Estimates, from a fitted model

For each compound: ML-estimated highest optical phonon frequency [cm⁻¹]; ML-estimated elastic modulus [gigapascals]; ML-estimated coefficient of thermal conductivity [W/m·K]; ML-estimated temperature of fusion [K]; ML-estimated formation enthalpy per atom [eV/atom]
CoS1.81Se0.19: 410 151 6.2 1279 -0.53
Mn1.79Ni0.05Al0.32Si0.84S4: 572 72 1.8 1376 -1.0
KP(GeO3)2: 1090 78 2.4 1134 -2.1
Na4SnSb6: 205 28.3 0.8 711 -0.29
Sr3Zn5In2O11: 628 130 3.4 1897 -2.2
Pr2.9Be0.1O4 (space group I41/amd): 515 129 2.4 2315 -3.7
YbTe6: 177 32.4 10 858 -0.48
Rb2CsYBr6: 202 16.6 0.55 1035 -2.2